Crystal & Space group & Theory & ΔE_ads(CO) at the HSE06-D4 level [eV] \\
\hline
(100) Co5SF8 surface & Immm & an ML model of the study of adsorption in HSE06+D4 (starting from r²SCAN's structures) & -0.70 \\